# Machine-learning estimates for real and hypothetical materials

amorphous SiO2–MgO (87 mol% SiO2, 13 mol% MgO) was studied in ML-r²SCAN (remark: a learned potential made the glass), where its estimated E_gap (incl. tail states) equals 4.72 eV. amorphous B2O3–SiO2–P2O5 (49.6 mol% B2O3, 45 mol% SiO2, 5.4 mol% P2O5) was studied in ML-r²SCAN+rVV10 (remark: a learned potential made the glass), where its Young's modulus equals 34.8 GPa. amorphous As30Sn34Se36 was studied in ML-r²SCAN+rVV10 (remark: a learned potential made the glass), where its E_form equals -0.13 eV/atom. a Re3Mn/alumina stack was studied in ML-r²SCAN (remark: a learned potential made the glass), where its ideal work of separation with unrelaxed surfaces equals 2.29 J/m². Within ML-rev-vdW-DF2, the (01-11) surface of Co2Ag3Sb2Te4S4 in P-3m1 is found to have a specific surface energy of 0.42 J/m². tetragonal Al3AuY2Zn4 in P-4m2, no. 115 was studied in ML-r²SCAN, where its plasma frequency ωp equals 5.21 eV. Within ML-r²SCAN, cubic Ca6PdY2 in Fm-3m, no. 225 is found to have an estimated Eg of 0.00 eV. monoclinic Fe2NbRh in P2/m, no. 10 was studied in ML-r²SCAN, where its estimated Eg equals 0.00 eV. Within ML-r²SCAN+rVV10, monolayer Sb2Te3 on Os(10-10) is found to have a work of separation without relaxation of 3.36 J/m². Within ML-r²SCAN, the (101) surface of BaSrInWO6 in C2/c (from the bulk band edges) is found to have an E_vac − E_VBM of 3.59 eV. rhombohedral CoNi2O6W in R3, no. 146 was studied in ML-r²SCAN+U (remark: without LO-TO splitting), where its ω_max(Γ) equals 801 1/cm. Within ML-r²SCAN, trigonal BiMgO6Ru in P-31c, no. 163 is found to have an effective mass (holes) of 3.8 m₀.